Surrogate-model predictions for real and hypothetical materials (not simulated directly)

We ran ML-r2SCAN+rVV10 with HSE06 band edges on P at the Si position (P_Si) in monoclinic Cu2MgSiTe3S (space group Cm, No. 8) (remark: further charges may be stable) and found that its trap level E_t − E_v (1+/0) is 0.76 eV.

We ran ML-r2SCAN+rVV10 on the (001) surface of tetragonal Er2SnTe (space group I41/amd, No. 141) and found that its work function φ is 4.00 eV.